Surrogate-model predictions

estimated r²SCAN+rVV10 predicts that P63/mcm Zr5Si3(10-10) on Fm-3m CaS(100) (remark: this method failed a lab check: work of separation) has a work of separation of 1.32 J/m^2.

estimated r²SCAN+rVV10 predicts that P-3m1 Co2AlSi2(11-20) on Pnma CaSnO3(100) (remark: this method failed a lab check: work of separation) has a work of separation of 1.75 J/m^2.

estimated r²SCAN+rVV10 predicts that a tetragonal Mo$_3$B$_2$(110)/monoclinic MgWO$_4$(010) stack (remark: this method failed a lab check: work of separation) has a work of separation of 1.23 J/m^2.

estimated r²SCAN+rVV10 predicts that Ce(001) on Nb-ended NbB2(0001) (aluminium diboride structure) (remark: this method has passed no lab check, and failed one on pairs that react) has a work of separation of 3.37 J/m^2.